BaAgP(0001) [P6_3/mmc] with a NbC(100) [Fm-3m] overlayer
functional: ML-r²SCAN+rVV10
remark: this method failed a lab check
ideal work of separation (W_sep): 0.61 J m⁻²

Bi2Sn2O7(110) [Fd-3m] with a FeP2(101) [Pnnm] overlayer
functional: ML-r²SCAN+rVV10
remark: this method failed a lab check
ideal work of separation (W_sep): 1.23 J m⁻²

Pm-3n Nb3Au(111) on Fm-3m VH2(111)
functional: ML-r²SCAN+rVV10
remark: this method failed a lab check
ideal work of separation (W_sep): 3.00 J m⁻²

Sc2Si2O7(010) [C2/m] with a Ti3Se4(10-10) [P6_3/m] overlayer
functional: ML-r²SCAN+rVV10
remark: this method failed a lab check
ideal work of separation (W_sep): 1.39 J m⁻²